Machine-learning estimates, not calculations

CuAu(110) on Ni(110) / ML-estimated r2SCAN+rVV10 / ideal work of separation (W_sep): 3.29 J/m²
P-421m AgYTe2(101) on R-3m KTbS2(0001) / ML-estimated r2SCAN+rVV10 / ideal work of separation (W_sep): 0.38 J/m²